crystal; method; remark; shift in threshold voltage [V]
amorphous SiO2/HfO2 with a mixed-oxide dipole layer (50% V, 50% Mg); ML-DFT-r2SCAN; "a learned potential made the glass; this method failed a lab check; the HfO2 is largely crystalline"; -0.21
amorphous SiO2/HfO2 with a mixed-oxide dipole layer (75% Pb, 25% Cs); ML-DFT-r2SCAN; "a learned potential made the glass; this method failed a lab check; the HfO2 is largely crystalline"; -1.33
amorphous SiO2/HfO2 with an oxide layer of 75% Rb and 25% Mg; ML-DFT-r2SCAN; "a learned potential made the glass; this method failed a lab check; the HfO2 is largely crystalline"; -1.79
amorphous SiO2/HfO2 with a mixed-oxide dipole layer (75% Ga, 25% Na); ML-DFT-r2SCAN; "a learned potential made the glass; this method failed a lab check; the HfO2 is largely crystalline"; -0.48
amorphous SiO2/HfO2 with a mixed-oxide dipole layer (50% In, 50% Tb); ML-DFT-r2SCAN; "a learned potential made the glass; this method failed a lab check; the HfO2 is largely crystalline"; -0.27
amorphous SiO2/HfO2 with a mixed-oxide dipole layer (75% Th, 25% La); ML-DFT-r2SCAN; "a learned potential made the glass; this method failed a lab check; the HfO2 is largely crystalline"; -0.46
amorphous SiO2/HfO2 with an oxide layer of 75% Y and 25% V; ML-DFT-r2SCAN; "a learned potential made the glass; this method failed a lab check; the HfO2 is largely crystalline"; -0.31
amorphous SiO2/HfO2 with an oxide layer of 75% Al and 25% Mo; ML-DFT-r2SCAN; "a learned potential made the glass; this method failed a lab check; the HfO2 is largely crystalline"; 0.13
amorphous SiO2/HfO2 with a mixed-oxide dipole layer (75% Ga, 25% Sc); ML-DFT-r2SCAN; "a learned potential made the glass; this method failed a lab check; the HfO2 is largely crystalline"; 0.05
amorphous SiO2/HfO2 with a mixed-oxide dipole layer (75% Pr, 25% Li); ML-DFT-r2SCAN; "a learned potential made the glass; this method failed a lab check; the HfO2 is largely crystalline"; -0.72
amorphous SiO2/HfO2 with a mixed-oxide dipole layer (75% V, 25% Te); ML-DFT-r2SCAN; "a learned potential made the glass; this method failed a lab check; the HfO2 is largely crystalline"; -0.47
amorphous SiO2/HfO2 with a mixed-oxide dipole layer (75% Te, 25% Na); ML-DFT-r2SCAN; "a learned potential made the glass; this method failed a lab check; the HfO2 is largely crystalline"; -1.10
amorphous SiO2/HfO2 with a mixed-oxide dipole layer (75% Sm, 25% W); ML-DFT-r2SCAN; "a learned potential made the glass; this method failed a lab check; the HfO2 is largely crystalline"; -0.36
amorphous SiO2/HfO2 with a mixed-oxide dipole layer (50% Ce, 50% V); ML-DFT-r2SCAN; "a learned potential made the glass; this method failed a lab check; the HfO2 is largely crystalline"; -0.44
a-SiO2/a-HfO2 (Ti oxide layer); ML-DFT-r2SCAN; "a learned potential made the glass; this method failed a lab check; the HfO2 is largely crystalline"; -0.09
amorphous SiO2/HfO2 with a mixed-oxide dipole layer (75% Y, 25% Na); ML-DFT-r2SCAN; "a learned potential made the glass; this method failed a lab check; the HfO2 is largely crystalline"; -0.82